Surrogate-model predictions for known or invented materials (not calculations).

When amorphous iron-nickel-boron (84 at.% Fe, 4 at.% Ni and 12 at.% B) is calculated with ML-DFT-r2SCAN (remark: a learned potential made the glass; the modulus is about 15% above a fully relaxed glass's), the Young's modulus is 157 GPa.

We ran ML-DFT-r2SCAN on Zr2Ru5Si3 (Cmc21) and found that its estimated electronic band gap is 0.00 eV.

When migration of the palladium vacancy in Au$_{8}$Pd$_{4}$Bi$_{3}$Ga$_{3}$La$_{6}$ (P4mm, #99) (path: the easiest) is calculated with ML-r²SCAN on a learned potential's paths, the activation barrier for hopping is 1.09 eV.

When the (100) surface plane of C$_{4}$H$_{7}$NO$_{6}$P$_{2}$S$_{2}$ (P$\bar{1}$, #2) (from the bulk band edges) is calculated with ML-DFT-r2SCAN, the ionization potential is 6.15 eV.

We ran ML-r²SCAN with hybrid band edges on the 4H-SiC–a-Si$_{0.9}$B$_{0.1}$O$_{0.43}$N$_{1.01}$ interface (remark: a learned potential made the glass; this method failed a lab check) and found that its electron tunneling barrier is 2.07 eV.

When Be3Tl on amorphous ZrO2 with 7 O/nm² between them is calculated with ML-DFT-r2SCAN (remark: a learned potential made the glass; this method failed a lab check), the eWF is 3.75 eV.

We ran ML-r²SCAN+rVV10 on two-layer TiBr$_{2}$ (remark: this method failed a lab check) and found that its separation energy per unit area is 0.201 J m-2.

When trigonal Ag$_{2}$F (01$\bar{1}$1) on top of orthorhombic AlTaO$_{4}$ (010) is calculated with ML-r²SCAN+rVV10 (remark: this method failed a lab check), the work of separation per unit area is 1.28 J m-2.

We ran ML-r²SCAN+rVV10 with HSE06 band edges on 1L-MoSi$_{2}$N$_{4}$/Cu (110) (remark: this method failed a lab check) and found that its Schottky barrier height for electrons is 0.00 eV.

We ran ML-DFT-r2SCAN on a dilute Mn solute in U (P6/mmm) and found that its solution enthalpy referenced to the pure solute element is 0.20 eV.

We ran an ML model of the study of adsorption in HSE06 (starting from r²SCAN's structures) on the (0001) surface plane of ZnIr$_{3}$La$_{2}$ (R$\bar{3}$m, #166) and found that its DFT-HSE06 adsorption energy of atomic chlorine is -2.33 eV.

When the (100) surface plane of ordered Rb$_{0.5}$K$_{0.5}$ScS$_{2}$ (C2/c, #15) is calculated with ML-DFT-r2SCAN, the surface energy γ is 0.38 J m-2.